formula & symmetry & method & conduction spin splitting [meV] \\
\hline
CuInZrSe$_2$S & #62 & ML-r2SCAN+SOC & 0.0 \\
CsRbHBr$_3$ & #63 & ML-r2SCAN+SOC & 0.0 \\
silver aluminum ditelluride (AgAlTe$_2$) & #122 & ML-r2SCAN+SOC & 0.0 \\
C$_2$H$_{12}$O$_4$S & #14 & ML-r2SCAN+SOC & 0.0 \\
Sr₄BiAsI₂ & P2/m & ML-r2SCAN+SOC & 0.0 \\
Mg2AsI & R-3m & ML-r2SCAN+SOC & 0.0 \\
Li$_2$CdGeS$_4$ & #31 & ML-r2SCAN+SOC & 0.0 \\
BiBSe$_3$O$_{12}$ & #15 & ML-r2SCAN+SOC & 0.0 \\
Ba$_2$InSbSe$_5$ & #36 & ML-r2SCAN+SOC & 0.9 \\
Rb$_3$AuSn$_4$ & #59 & ML-r2SCAN+SOC & 0.0 \\
KTlZnF6 & Imma & ML-r2SCAN+SOC & 0.0 \\
CdAs$_2$O$_4$ & #111 & ML-r2SCAN+SOC & 0.3 \\
Pb$_{16}$H$_{20}$S$_2$N$_4$O$_4$ & #5 & ML-r2SCAN+SOC & 43.1 \\
PbBiO(AsO$_4$) & #12 & ML-r2SCAN+SOC & 0.0 \\
Na2CeSb2Se6 & C2/m & ML-r2SCAN+SOC & 0.0 \\
CaZr$_3$Se$_2$S$_7$ & #164 & ML-r2SCAN+SOC & 0.0 \\
C$_{13}$H$_{13}$Cl$_3$O$_3$ & #2 & ML-r2SCAN+SOC & 0.0 \\
CsTlSbF$_5$ & #63 & ML-r2SCAN+SOC & 0.0 \\
niobium oxydiiodide (NbOI$_2$) & #5 & ML-r2SCAN+SOC & 7.1 \\
Ba3As4Se & R3c & ML-r2SCAN+SOC & 0.1 \\
C$_2$H$_{14}$N$_2$O$_6$P$_2$ & #59 & ML-r2SCAN+SOC & 0.0 \\
BaCdSc2F10 & I4/mmm & ML-r2SCAN+SOC & 0.0 \\
Sr$_2$ZnAsN & #11 & ML-r2SCAN+SOC & 0.0 \\
Rb$_{11}$Sn$_3$AuI$_4$Br$_{18}$ & #128 & ML-r2SCAN+SOC & 0.0 \\
CsH$_2$SCl & #51 & ML-r2SCAN+SOC & 0.0 \\
Zr$_2$RuPdAs$_2$ & #122 & ML-r2SCAN+SOC & 0.1 \\
C$_7$H$_5$TiCl$_2$O$_2$ & #2 & ML-r2SCAN+SOC & 0.0 \\
Na$_2$RbBiF$_6$ & #146 & ML-r2SCAN+SOC & 45.3 \\
pavonite (AgBi$_3$S$_5$) & - & ML-r2SCAN+SOC & 0.0 \\
C5H5Cl5O & P21/c & ML-r2SCAN+SOC & 0.0 \\
CuZn$_2$GaS$_4$ & #198 & ML-r2SCAN+SOC & 0.0 \\
C$_{18}$H$_8$In$_2$S$_2$ & #14 & ML-r2SCAN+SOC & 0.0 \\